orthorhombic VB(111) on orthorhombic YF3(010); ML-r2SCAN+rVV10 with HSE06 band edges (remark: this method failed a lab check); n-type barrier height 3.57 eV
bct In(101) on rhombohedral LaCuO2(01-12); ML-r2SCAN+rVV10 with HSE06 band edges (remark: this method failed a lab check); n-type barrier height 1.36 eV
inverse perovskite Ti3AlN(110) on cubic Sc4C3(110); ML-r2SCAN+rVV10 with HSE06 band edges (remark: this method failed a lab check); n-type barrier height 0.59 eV
orthorhombic Ru2Si(100) on B3 AlSb(111)A, coincidence cell 4; ML-r2SCAN+rVV10 with HSE06 band edges (remark: this method failed a lab check); n-type barrier height 0.94 eV
cubic Ca(110) on hexagonal SrP(10-10); ML-r2SCAN+rVV10 with HSE06 band edges (remark: this method failed a lab check); n-type barrier height 0.06 eV
cubic ScAs(100) on trigonal BaMg2Bi2(0001); ML-r2SCAN+rVV10 with HSE06 band edges (remark: this method failed a lab check); n-type barrier height 0.83 eV
MgCu2-type ScNi2(100) on orthorhombic AlGaN2(010) [wurtzite (10-10)]; ML-r2SCAN+rVV10 with HSE06 band edges (remark: this method failed a lab check); n-type barrier height 1.94 eV
cubic ZrN(100) on cubic CaS(100); ML-r2SCAN+rVV10 with HSE06 band edges (remark: this method failed a lab check); n-type barrier height 0.20 eV